Estimated by a model fitted to DFT

Calculations on the Sn_B-W_B pair in cubic BN with estimated HSE06 (remark: shallow levels aren't counted) yield a transition level above valence band (+2/+1) of 3.47 eV.
With surrogate HSE06, we obtain for the Te_O substitutional defect next to the Te_O substitutional defect in HfO2 (Pca21) a binding energy (positive if they attract) (Fermi level at the host's own trapped hole's level) of -4.18 eV.
Calculations on a complex of sulfur substituting for oxygen and a F_i interstitial in α-quartz SiO2 with ML-predicted HSE06 yield a binding energy, neutral complex from neutral partners of 1.96 eV.
Calculations on the +2 state of interstitial Ta in SiC (P63mc) (4H) with ML-estimated HSE06 yield a rate-limiting migration barrier of 2.27 eV.
Calculations on a F_i interstitial next to an extra, interstitial Fe atom in silicon with ML-estimated HSE06 yield a defect-pair binding energy for F_i(-1) + Fe_i(+1) → F_i–Fe_i(0) of 1 eV.
With surrogate HSE06, we obtain for the 1NN complex of Si occupying one Ga site with substitutional Na on the Zn site in crystalline InGaZnO4, with Ga and Zn ordered in rows a binding energy with the Fermi level at mid-gap of 0.53 eV.
With ML-estimated HSE06, we obtain for one Cu atom in place of a host Ga atom and one Na atom in place of a host Ga atom on neighbouring sites in zinc-blende GaAs (remark: shallow levels aren't counted) a transition level above valence band (-3/-4) of 1.28 eV.
With surrogate HSE06, we obtain for the Si_Ge-Fe_i pair in diamond-cubic Ge a pair binding energy at total charge +1 of 0.07 eV.
With ML-estimated HSE06, we obtain for a Si atom occupying a Ga site beside Cl in place of one N atom in wurtzite GaN (remark: shallow levels aren't counted) a E(+3/+1) − E_VBM of 2.3 eV.
Calculations on the nearest-neighbour configuration of Ta on the Zr sublattice and a single As atom replacing Zr in monoclinic ZrO2 (P21/c) with ML-estimated HSE06 (remark: shallow levels aren't counted) yield a thermodynamic -2/-3 level above the valence band of 5.06 eV.
Calculations on a nearest-neighbor pair of a K interstitial and O in place of one P atom in zinc-blende InP with ML-estimated HSE06 yield a complex binding energy with E_F at mid-gap of -0.09 eV.
Calculations on mobile interstitial Mo [0] in Ga2O3 (C2/m) (β-phase) with ML-predicted r2SCAN yield a migration barrier of 1.08 eV.
Calculations on Mn in interstitial configuration [+4] in HfZrO4 (ordered ferroelectric) with estimated r2SCAN yield a migration barrier of 2.47 eV.
With estimated HSE06, we obtain for the Sc_C substitutional defect and the Mg_C substitutional defect on neighbouring sites in C (Fd-3m) a reaction energy gain for Mg_C(0) + Sc_C(0) → Mg_C–Sc_C(0) of 6.42 eV.
With ML-predicted HSE06, we obtain for Se substituting for O beside Ba replacing an In atom in bixbyite In2O3 (remark: shallow levels aren't counted) a +3/+1 level relative to the VBM of 1.28 eV.
Calculations on a chlorine atom occupying a tellurium site next to an extra, interstitial copper atom in zinc-blende CdTe with ML-predicted HSE06 yield an energy gain upon Cl_Te(+1) + Cu_i(+1) + 2 e⁻ → Cl_Te–Cu_i(0) of 0.14 eV.